Approximate values from a learned model for real and hypothetical materials (not simulated directly):

Ca₃Si₂As₄ in P2₁, Ca vacancy migration, ion charge: 2, path: the easiest by ML-HSE06 on a learned potential's paths → migration barrier 0.95 eV